According to ML-HSE06 with spin-orbit coupling where it matters, averaged at 300 K, over all directions, Li2AcPuHf2S8 (space group P3m1) has a ⟨m$_{h}$*⟩ (HSE06) of 6 m_0.
At the ML-DFT-r2SCAN level, F$_{2}$O$_{23}$Si$_{10}$Zn$_{4}$ (space group P1, No. 1) shows a predicted band gap of 4.5 eV.
At the ML-HSE06 + spin-orbit coupling level, the GaN/Mg$_{0.375}$Zn$_{0.625}$O interface on Mg$_{0.375}$Zn$_{0.625}$O(10−10) (remark: this method failed a lab check) shows a valence band offset (GaN relative to Mg$_{0.375}$Zn$_{0.625}$O) of 0.4 eV.
At the ML-DFT-r2SCAN level, BaCuF$_{8}$HTl$_{2}$ (space group Cm, No. 8) shows a hole effective mass of 10 m_0.
At the ML-r²SCAN with HSE06's shift level, amorphous Bi49Pb29Y22 oxide (remark: a learned potential made the glass; this method failed a lab check) shows a predicted Tauc-plot optical bandgap of 2.9 eV.
According to ML-r²SCAN+rVV10, BaAuScSe3 (space group P21/m) has a conduction-band effective mass of 0.4 m_0.
At the ML-DFT-r2SCAN level, amorphous Zr51Al27Hf22 oxide (remark: a learned potential made the glass) shows a low-frequency dielectric constant of 19.
According to ML-DFT-HSE06, Ca$_{2}$S$_{3}$Sr(10-11) surface (space group P-3m1, No. 164) (from the bulk band edges) has an ionization energy of 5.1 eV.
According to ML-DFT-r2SCAN, O$_{13}$V$_{12}$ (space group Pm-3n, No. 223) (temperature: 300) has an isotope-pure κ$_{ph}$ at T = 300 K, averaged over directions (BTE, r2SCAN) of 28 W m⁻¹ K⁻¹.
According to ML-r²SCAN+rVV10, F$_{6}$MgNa (space group P-31c, No. 163) has a K$_{0}$ of 32 GPa.
At the ML-DFT-r2SCAN level, MoWS3O3 (space group R-3c) (remark: without LO-TO splitting) shows a highest optical phonon frequency at Γ of 829 cm⁻¹.
According to ML-r²SCAN+U, Ag$_{2}$NiO$_{4}$Pd (space group P2/m, No. 10) has an unscreened plasma frequency of 0.8 eV.
According to ML-DFT-r2SCAN, the (111) surface of VRuIrGa (space group F-43m) has a surface energy γ of 2.3 J/m².
At the ML-DFT-r2SCAN level, Cu$_{3}$O$_{5}$Si (space group Cmmm, No. 65) shows an ion-clamped dielectric constant of 4.8.
At the ML-DFT-r2SCAN level, GaMn$_{4}$Zn$_{5}$(310) surface (space group P4/m, No. 83) shows a surface energy γ of 1.3 J/m².
At the ML-r²SCAN+rVV10 with HSE06 band edges level, the SrO-terminated SrTiO$_{3}$(001)/Ir(001) interface shows an electron barrier height of 1.0 eV.
According to ML-DFT-r2SCAN, CaTiMoO6 (space group Pnma) has a hole effective mass of 4 m_0.
According to ML-DFT-r2SCAN, AlLiS$_{4}$Si (space group C222$_{1}$, No. 20) has a hole effective mass of 1.7 m_0.
At the ML-r²SCAN+rVV10 with HSE06 band edges level, R-3c GaF3(01-12) on F-43m AlP(100), fit 2 shows a valence band offset (GaF$_{3}$ relative to AlP) of -5.3 eV.
At the ML-DFT-r2SCAN level, Nb$_{6}$C$_{5}$ deposited on Ge(110) shows an interfacial energy γ of 1.1 J/m².
According to ML-r²SCAN+rVV10 with HSE06 band edges, the Ca-terminated CaZrO$_{3}$(010)/TiN(001) interface has an electron barrier height of 0.9 eV.
At the ML-r²SCAN+rVV10 with HSE06 band edges level, rhombohedral GaF$_{3}$(01-12)/cubic Ge(110) shows a valence band offset (GaF$_{3}$ relative to Ge) of -6.5 eV.
At the ML-HSE06 on a learned potential's paths level, Zn diffusing interstitially in BiPS$_{6}$Zn$_{2}$ (space group Pnma, No. 62) (ion charge: 2, path: the easiest) shows an activation barrier for hopping of 0.6 eV.
According to ML-DFT-r2SCAN, TiAl3 on Si(110), with segregated Sc has an interfacial energy γ of 0.5 J/m².